Machine-learning estimates, not calculations

At the ML-estimated HSE06 level, a defect pair of a substitutional Sr impurity at the Hf site and a substitutional Ba impurity at the Hf site (SrHf–BaHf) in m-HfO2 (remark: shallow levels aren't counted) shows a transition level below conduction band (0/-2) of 4.14 eV. According to ML-estimated HSE06, a defect pair of the Fe interstitial and a substitutional Li impurity at the Ga site (Fe_{i}–Li_{Ga}) in wurtzite GaN (P63mc, No. 186) (remark: shallow levels aren't counted) has a transition level below conduction band (0/-1) of 1.12 eV.